Estimated by a model fitted to DFT

film of tetragonal BiOCl (001) on cubic BaZrO3 (110) | ML-predicted r²SCAN+rVV10 | work of separation 0.41 J/m²
film of hexagonal Pt2B (10-10) on tetragonal TaO2 (110) | ML-predicted r²SCAN+rVV10 | work of separation 2.07 J/m²
P42/mnm RuO2(110) on Pm-3n Mo3Ga(100) | ML-predicted r²SCAN+rVV10 | work of separation 3.67 J/m²
I4/mmm La2BiO2(103) on Fm-3m Co2MnGa(110) | ML-predicted r²SCAN+rVV10 | work of separation 1.72 J/m²
P-62m TaN(10-10) on P21/c Ba2TiO4(010) | ML-predicted r²SCAN+rVV10 (remark: this method failed a lab check: work of separation) | work of separation 1.79 J/m²
film of perovskite Ti3AlC (100) on hexagonal Ho (10-10) | ML-predicted r²SCAN+rVV10 | work of separation 2.71 J/m²
film of tetragonal Zr2Ni (110) on orthorhombic Zr3AlN (021) | ML-predicted r²SCAN+rVV10 | work of separation 3.52 J/m²
Sb (0001) bonded to Y2Si2O7 (111) | ML-predicted r²SCAN+rVV10 (remark: this method failed a lab check: a work of adhesion's change between two substrates) | work of separation 0.35 J/m²
film of Cu3Au-type PaIr3 (100) on rhombohedral CuInO2 (01-12) | ML-predicted r²SCAN+rVV10 (remark: this method failed a lab check: work of separation) | work of separation 2.32 J/m²
Pa-3 PdSb2(100) on Pm-3m SrZrO3(100) | ML-predicted r²SCAN+rVV10 (remark: this method failed a lab check: work of separation) | work of separation 0.68 J/m²
film of tetragonal NbAs (103) on α-Li3N (10-10) | ML-predicted r²SCAN+rVV10 (remark: this method failed a lab check: work of separation) | work of separation 1.74 J/m²
R-3m As(0001) on Im-3m K(111) | ML-predicted r²SCAN+rVV10 | work of separation 0.68 J/m²